Estimated by a model fitted to DFT

We ran ML-estimated HSE on interstitial Cu next to interstitial F in monoclinic HfO2 [P21/c] (remark: shallow levels aren't counted) and found that its charge-state transition level (+1/0) referenced to the VBM is 2.62 eV.